Surrogate-model predictions

ML-r2SCAN+rVV10 gives P42/nmc Nb4O5(201) on R-3m Bi(0001) an ideal work of separation (W_sep) of 0.72 J/m2.

ML-r2SCAN+rVV10 predicts that tetragonal MoO2(001) deposited on PtGe(001) has an ideal work of separation (W_sep) of 1.45 J/m2.

ML-r2SCAN+rVV10 gives β-Co(100) deposited on NbAs(001) an ideal work of separation (W_sep) of 4.69 J/m2.

ML-r2SCAN+rVV10 gives YCuS2(100) deposited on Ag2ZnSiS4(010) an ideal work of separation (W_sep) of 0.8 J/m2.

ML-r2SCAN+rVV10 gives PbTe(100) deposited on OsSb2(101) an ideal work of separation (W_sep) of 1.19 J/m2.

ML-r2SCAN+rVV10 gives Nd(0001) deposited on Hf5Si3(0001) an ideal work of separation (W_sep) of 2.68 J/m2.

ML-r2SCAN+rVV10 gives CsICl2(10-11) deposited on BP(110) an ideal work of separation (W_sep) of 0.89 J/m2.

ML-r2SCAN+rVV10 predicts that NbSi2(10-10) deposited on TiSi2(010) [Cmcm] has an ideal work of separation (W_sep) of 3.44 J/m2.

ML-r2SCAN+rVV10 gives Pnma SrRuO3(100) on Fm-3m CoSi2(110) an ideal work of separation (W_sep) of 3.04 J/m2.

ML-r2SCAN+rVV10 predicts that NiGe(001) deposited on Tm(10-10) has an ideal work of separation (W_sep) of 3.85 J/m2.

ML-r2SCAN+rVV10 gives Ti3Al(0001) deposited on CoAl(110) an ideal work of separation (W_sep) of 4.39 J/m2.

ML-r2SCAN+rVV10 gives SrMg(100) deposited on Al(100) an ideal work of separation (W_sep) of 1.82 J/m2.